Estimates, from a fitted model

Columns: ML-estimated E_g [electronvolts]; ML-estimated high-frequency dielectric constant
Sm₁.₈₄Pr₀.₁₆Te₄O₁₁, 3.66 4.42
CsTi0.25Hf0.75P2S8, 2.13 4.65
Mg3AgPSe6, 2.26 5.6
Yb2Se2O, 1.50 7.5
Ho₁.₄Y₀.₆O₃, 5.34 3.54
CdPNO2, 3.83 3.49
Ba2As1.52Sb0.48S5, 1.98 5.8
GaP₀.₇₅Sb₀.₂₅, 1.76 10.2
Tl2S0.03Te0.97, 0.28 18.7
Ag₂SrSnS₄, 1.59 6.1
VZn₁.₉Ca₀.₁P₃, 0.99 11.6
Sb₀.₀₄As₀.₉₆, 0.76 21.4
Cu₀.₄₁Ag₀.₅₉InTe₂, 0.91 9.2
MnSc2O6, 1.68 5.9
CaSi₀.₉₉C₀.₀₁O₃, 7.30 2.68
Cd₅Si₄Se₁₃, 2.38 6.5
Bi₁.₃Y₀.₇Se₃, 0.57 14.0
Ta6VSb3O25, 3.47 4.32
CsTmHgTe3, 1.71 7.0
Pnnm As₂Os₀.₉Ni₀.₁, 0.79 18.1
Nd₂IrO₅, 0.54 7.2
Mg₃N₁.₉₆Co₀.₀₄, 2.73 4.70
Rb₂Co₃O₄, 2.03 3.58
Fm3̄m CdH₂, 3.24 5.4
La₂Ag₂Se₆Ge, 1.78 7.7
NiZnMo3O8, 1.53 5.7
Pb₂FeH₆, 1.92 7.5
BaHfBi2Sb2S9, 1.14 10.3
RbNbS₂O₇, 3.77 3.21
P212121 Cs2FeGe3Se8, 1.76 5.3
Be₀.₄Zn₀.₆O, 4.63 3.32
VAg₃Se₄, 1.06 6.3